Surrogate-model predictions

According to surrogate HSE06, B in place of one Hf atom next to a Si_Hf substitution in m-HfO2 has a binding energy (positive if they attract) (between neutral defects) of 1.04 eV.
According to ML-predicted HSE06, interstitial Cl next to interstitial Cr in monoclinic ZrO2 (remark: shallow levels aren't counted) has a (+3/+2) level measured from the valence band maximum of 2.08 eV.